Q: What does ML-r2SCAN meta-GGA give for Co₃Mg₂Sn₂ (#71)?
A: The ρ_calc is 6.77 g/cm^3.

Q: What does ML-r2SCAN meta-GGA give for Ca₂TiPbO₆ (#14)?
A: The cell volume per atom is 12.4 Å³/atom.

Task: estimate the ML-r2SCAN meta-GGA result for Ba8ZnSn2 (C2/m).
Answer: elastic constant C44 11.2 GPa

Q: What does ML-r2SCAN meta-GGA give for CuMnSnO₄ (#74)?
A: The F_vib(298 K) is 32 meV/atom.

Q: What does ML-r2SCAN meta-GGA give for Ca₂Ir₂Al₃Sn (#8)?
A: The elastic constant C66 is 38.1 GPa.

Task: estimate the ML-r2SCAN+U and HSE06 result for CuNi4O5 (C2/m).
Answer: ν of the strongest IR band 406 1/cm

Task: estimate the ML-r2SCAN+rVV10 shifted to the HSE06 gap result for Sr₂InBiSe₅ (#36).
Answer: 589 nm refractive index 3.24

Q: What does ML-r2SCAN shifted to the HSE06 gap give for NaAg(NO₃)₂ (#15)?
A: The Δn(λ → ∞) is 0.263.

Task: estimate the ML-r2SCAN meta-GGA result for CsTlZnB₂O₅ (#1).
Answer: ionic dielectric constant ε_ion 5.7

Q: What does ML-r2SCAN meta-GGA give for Ca₃Zn₄₉Pd₄Au₁₂ (#166)?
A: The lowest-energy plasmon is 11.5 eV.

Q: What does ML-r2SCAN meta-GGA give for Sc₃CuW₂SeO₁₄ (#15)?
A: The cell volume per atom is 11.6 Å³/atom.

Task: estimate the ML-r2SCAN meta-GGA result for Sc₃Zn₃CdCu₂Pd₃F₂₉ (#2).
Answer: ionic dielectric constant ε_ion 4.6